A fitted model's guesses (not first-principles results)

Rb3TlAt4 [R-3m] | ML-r2SCAN+rVV10 shifted to the HSE06 gap | estimated onset above band gap 0.074 eV
SnAsF5 [Cc] | ML-r2SCAN shifted to the HSE06 gap | estimated onset above band gap 0.153 eV
MgSnI4 [P-3m1] | ML-r2SCAN+rVV10 shifted to the HSE06 gap | estimated onset above band gap 0.322 eV
K2PbIn2Cl6 [C2/m] | ML-r2SCAN+rVV10 shifted to the HSE06 gap | estimated onset above band gap 0.135 eV
Li2PuAt6 [Fm-3m] | ML-r2SCAN+rVV10 shifted to the HSE06 gap | estimated onset above band gap 0.141 eV
Y-114 [Cmc2_1] | ML-r2SCAN+U shifted to the HSE06 gap | estimated onset above band gap 0.046 eV
KGdPo2 [R-3m] | ML-r2SCAN+rVV10 shifted to the HSE06 gap | estimated onset above band gap 0.401 eV
K2HAsO4·6H2O [Cc] | ML-r2SCAN shifted to the HSE06 gap | estimated onset above band gap 0.484 eV
lithium orthotantalate [P2/c] | ML-r2SCAN shifted to the HSE06 gap | estimated onset above band gap 0.163 eV
Ba3RaGe14O32 [P-1] | ML-r2SCAN shifted to the HSE06 gap | estimated onset above band gap 0.427 eV
Ba2Y(CO3)3F [P2_1/m] | ML-r2SCAN shifted to the HSE06 gap | estimated onset above band gap 0.385 eV
K3As6P [P41] | ML-r2SCAN+rVV10 shifted to the HSE06 gap | estimated onset above band gap 0.086 eV
RbBaVGa2S13 [P21] | ML-r2SCAN+rVV10 shifted to the HSE06 gap | estimated onset above band gap 0.055 eV
KBa5Hf5NbO18 [Pmmm] | ML-r2SCAN shifted to the HSE06 gap | estimated onset above band gap 0.294 eV
Na2SiOSe2 [Cmc2_1] | ML-r2SCAN shifted to the HSE06 gap | estimated onset above band gap 0.399 eV
BNb7O19 [P-6c2] | ML-r2SCAN shifted to the HSE06 gap | estimated onset above band gap 0.348 eV
O10H8As4 [P-1] | ML-r2SCAN+rVV10 shifted to the HSE06 gap | estimated onset above band gap 0.150 eV
Ru2TiSn [Fm-3m] | ML-r2SCAN shifted to the HSE06 gap | estimated onset above band gap 0.184 eV
rubidium bromide [Pm-3m] | ML-r2SCAN shifted to the HSE06 gap | estimated onset above band gap 0.049 eV
Na3Cd2MnF9 [P-3m1] | ML-r2SCAN+U shifted to the HSE06 gap | estimated onset above band gap 1.744 eV
Ge22H10Br2F4 [P-1] | ML-r2SCAN+rVV10 shifted to the HSE06 gap | estimated onset above band gap 0.162 eV
KLaPo2 [R-3m] | ML-r2SCAN+rVV10 shifted to the HSE06 gap | estimated onset above band gap 0.611 eV
Sr2CdP2 [Cmc2_1] | ML-r2SCAN shifted to the HSE06 gap | estimated onset above band gap 0.139 eV
Hg2Ag2US6 [P-1] | ML-r2SCAN+rVV10 shifted to the HSE06 gap | estimated onset above band gap 0.212 eV
KNaBi2Te4 [R-3m] | ML-r2SCAN+rVV10 shifted to the HSE06 gap | estimated onset above band gap 0.314 eV
CdBeBr4 [P-42c] | ML-r2SCAN+rVV10 shifted to the HSE06 gap | estimated onset above band gap 0.049 eV
O4H9N [P2_1/c] | ML-r2SCAN+rVV10 shifted to the HSE06 gap | estimated onset above band gap 0.331 eV
Ba2HgBiP [P21/m] | ML-r2SCAN+rVV10 shifted to the HSE06 gap | estimated onset above band gap 0.173 eV
CsRb2PS4 [P1] | ML-r2SCAN shifted to the HSE06 gap | estimated onset above band gap 0.310 eV
ZnGa4As4Te [R3m] | ML-r2SCAN shifted to the HSE06 gap | estimated onset above band gap 0.095 eV
Sr3GaTi2Si3O14F [P-1] | ML-r2SCAN shifted to the HSE06 gap | estimated onset above band gap 0.112 eV
LaGaF6 [Fm-3m] | ML-r2SCAN shifted to the HSE06 gap | estimated onset above band gap 0.297 eV